ML-DFT (r2SCAN) predicts that La5Ru2Mg [I4/mcm] has a R(550 nm) of 60.5 %.
ML-DFT (r2SCAN) gives Sb2CoZn [P4/mmm] a R(550 nm) of 56.5 %.
ML-DFT (r2SCAN) gives LaHf3CoGe2 [P-1] a R(550 nm) of 46.9 %.
ML-DFT (r2SCAN) gives Ag8CdAl2 [C2/m] a R(550 nm) of 69.6 %.
ML-DFT (r2SCAN) predicts that Mg16ZrScMnAl16 [C2] has a R(550 nm) of 71.6 %.
ML-DFT (r2SCAN) gives Zn4MoZr [P4/mmm] a R(550 nm) of 52.3 %.
ML-DFT (r2SCAN) predicts that HfFeRhAs [F-43m] has a R(550 nm) of 48.9 %.
ML-DFT (r2SCAN) predicts that CaPdMoZn2 [I-4m2] has a R(550 nm) of 55.2 %.
ML-DFT (r2SCAN) gives IrPdGe [Pnma] a R(550 nm) of 52.2 %.
ML-DFT (r2SCAN) predicts that HfZrSc2Ir3 [R-3m] has a R(550 nm) of 51.3 %.
ML-DFT (r2SCAN) gives Ge2PdRh2Au3 [P-31m] a R(550 nm) of 52.7 %.
ML-DFT (r2SCAN) gives CaLaO [Cmcm] a R(550 nm) of 49.9 %.
ML-DFT (r2SCAN) predicts that TiNi3Sn2Rh2 [Pmmn] has a R(550 nm) of 53.0 %.
ML-DFT (r2SCAN) predicts that Pd7Cu [Fm-3m] has a R(550 nm) of 70.2 %.
ML-DFT (r2SCAN) gives La4InZn3 [R-3m] a R(550 nm) of 60.2 %.
ML-DFT (r2SCAN) gives Yb2B2C3 [Cmmm] a R(550 nm) of 39.1 %.
ML-DFT (r2SCAN) gives PdAlSi [F-43m] a R(550 nm) of 27.0 %.
ML-DFT (r2SCAN) gives Ta2Nb3Au [Cm] a R(550 nm) of 60.2 %.
ML-r2SCAN+rVV10 gives Al4V4In4SnPd2Rh [Amm2] a R(550 nm) of 50.8 %.
ML-DFT (r2SCAN) gives Mg2ZrIn12Ir2 [P-1] a R(550 nm) of 66.2 %.
ML-r2SCAN+rVV10 gives ordered In2.4Ga1.6Te3As [Cmmm] a R(550 nm) of 36.5 %.
ML-DFT (r2SCAN) predicts that YSc2Ni6 [C2/m] has a R(550 nm) of 57.9 %.
ML-DFT (r2SCAN) gives TiNb [P21/m] a R(550 nm) of 56.4 %.
ML-DFT (r2SCAN) predicts that CaRhGa6 [P4/mmm] has a R(550 nm) of 55.0 %.